All values below are estimates from a machine-learned model of what the named method would give, not calculations or measurements. Some random noise has been added.

The estimated HSE06 hybrid DFT binding energy (positive if they attract) (between neutral defects) for a pair made of an interstitial palladium atom and an interstitial vanadium atom in rhombohedral lanthanum aluminate is 1.1 eV.
For the (P_O + O_i) complex in cassiterite (SnO2), estimated HSE06 hybrid DFT gives the binding energy (positive if they attract) (between neutral defects) as 3.1 eV.
If you need the E_bind for neutral pair from neutral constituents (positive = bound) for an interstitial tantalum atom paired with an interstitial zinc atom in tetragonal tin(II) oxide, estimated HSE06 hybrid DFT gives 0.5 eV.
The binding energy (neutral pair from neutral constituents, positive if bound) obtained with estimated HSE06 hybrid DFT for the complex formed by a substitutional Zr impurity at the Sn site and a substitutional H impurity at the O site in α-SnO is about -0.4 eV.
According to estimated HSE06 hybrid DFT, the pairing energy for neutral defects (energy cost of separating the pair) for the complex formed by a Br-on-Sb substitution and the S interstitial (Br_Sb–S_i) in GaSb-I equals 1.6 eV.
At the estimated HSE06 hybrid DFT level, the pair binding energy (energy cost of separating the pair) for neutral defects for a vacancy of O next to La on Y's site in cubic Y2O3 (Ia-3) is 0.4 eV.
Method: estimated HSE06 hybrid DFT; property: binding energy Eb (neutral pair from neutral constituents, isolated defects minus complex); structure: a S–N defect pair (S_i–N_O) in bixbyite In2O3; value: 1.73 eV.
When the (F_i + Sc_i) complex in cuprite Cu2O is treated with estimated HSE06 hybrid DFT, the binding energy (positive if they attract) (between neutral defects) is about 2.6 eV.
The predicted E_b (energy released on pairing) for neutral pair from neutral constituents for a vacancy of O next to interstitial vanadium in monoclinic ZrO2 (P21/c), using estimated HSE06 hybrid DFT, is 1.1 eV.
In estimated HSE06 hybrid DFT, the complex binding energy for neutral defects (> 0 is attractive) associated with a Te_As-Li_i pair in AlAs is -0.1 eV.
The estimated HSE06 hybrid DFT functional places the binding energy (neutral defects, > 0 is attractive) for the S_i-V_Te complex in zinc-blende cadmium telluride at 4.1 eV.
Result for a zinc-site vacancy adjacent to a hafnium interstitial (V_Zn–Hfᵢ) in cubic ZnS, estimated HSE06 hybrid DFT level, Eb (neutral defects, positive = bound): 6.9 eV.
